Estimates, from a fitted model

# ML-estimated volume per atom V₀ [Å³]; ML-estimated modulus of elasticity [GPa]
Ba2VRuO6 = 13.45, 140
Rb3TbSi3H2S10 = 24.9, 29.2
Ca3Sn = 33.2, 47.8
CsLiMoH4O6 = 13.58, 25.8
CsGaO2 [Pna21] = 18.50, 72
As0.98Bi0.02 = 22.2, 74
Sr4Ge3S9Cl2 = 25.6, 47.7
Mg1.34Fe1.66O4 = 10.50, 206
Ba2Co2O5 = 14.79, 115
Li2Ge3OF12 = 12.22, 44.5
Sr0.95Ba0.05V2O6 = 13.17, 99
RbBrO2F2 = 18.51, 20.3
Li2VH6S6 = 16.04, 20.4
DyBi2S4Br = 24.8, 57
BaCe2ZnSe5 [I4/mcm] = 26.7, 70
Nd7Re2Br3O13 = 16.38, 122
Li3TiO4F3 = 9.96, 94
Zr3Sb3Pd4 = 19.08, 113
Li2CuP2O7 = 11.73, 71
La3SnO7 = 15.18, 170
Ca2CoTaO6 = 11.25, 246
Sm2EuPdO5 = 13.90, 155
BP2AuF12 = 14.80, 13.9
Sc7C2Cl12O = 21.5, 52